1. (11-21) InSiS3 surface in P-31m, #162: ML-r2SCAN+rVV10 valence band maximum below the vacuum level 6.3 eV